Predictions of a model fitted to DFT for possibly hypothetical materials (not calculations):

ML-r²SCAN run on Re3B on GaN(000-1) finished: interface energy per unit area = 2.6 J/m^2
ML-r2SCAN+rVV10 run on monoclinic Cs6Mn3SeO8 (C2/c, #15) finished: estimated band gap = 0.6 eV
ML-HSE06 + SOC run on interface of In0.3125Ga0.6875As0.75P0.25 with Al0.25Ga0.75As0.3125P0.6875 grown on In0.625Ga0.375P(001) (remark: this method failed a lab check) finished: CBO (Al0.25Ga0.75As0.3125P0.6875 relative to In0.3125Ga0.6875As0.75P0.25) = 0.3 eV
ML-r2SCAN with HSE06 band edges run on HfIr3/AlGaSb2(001) Schottky junction (remark: this method failed a lab check) finished: n-type Schottky barrier height = 0.5 eV
ML-r²SCAN run on cubic NiInBi (F-43m, #216) finished: formation energy per atom = 0.0 eV/atom
ML-r²SCAN run on monoclinic Ti3CuGa3(40-1) (C2/m, #12) finished: γ_surf = 1.8 J/m^2
ML-r²SCAN run on interface between largely disordered PbTi and Al2O3, with 7 O/nm² at the interface (remark: a learned potential made the glass) finished: work of separation with slabs frozen at the interface geometry = 2.7 J/m^2
ML-r2SCAN+rVV10 run on amorphous scandium gallium germanium oxide (Ga/(Sc+Ga+Ge) = 0.25, Ge/(Sc+Ga+Ge) = 0.06) (remark: a learned potential made the glass) finished: per-atom formation energy = -3.2 eV/atom
ML-r2SCAN+rVV10 run on monoclinic C12H8N6 (P2_1/c, #14) finished: effective hole mass = 6 m_e
ML-r²SCAN run on tetragonal CaY2Ni9 (P4/nmm, #129) finished: G = 59 GPa
an ML model of the study of adsorption in HSE06+D4 (starting from r2SCAN's structures) run on hexagonal Th5Tl3Mg(21-30) (P6_3/mcm, #193) finished: adsorption energy ΔE_H calculated with HSE06+D4 = -1.1 eV
ML-r²SCAN run on tetragonal PdAu4Zn5 (P4/mmm, #123) finished: formation energy per atom = -0.3 eV/atom
ML-r²SCAN run on monoclinic La6Zr6N11 (C2/m, #12) finished: G = 101 GPa
ML-HSE06 run on KNdS2 (R-3m) finished: high-frequency dielectric constant = 4.4
ML-r²SCAN run on amorphous indium silicon lanthanum yttrium oxide (Si/(In+Si+La+Y) = 0.31, La/(In+Si+La+Y) = 0.1, Y/(In+Si+La+Y) = 0.09) (remark: a learned potential made the glass) finished: DC dielectric constant = 13
ML-r²SCAN run on tetragonal potassium tetraperoxoniobate(V) (I-42m, #121) finished: effective hole mass = 6 m_e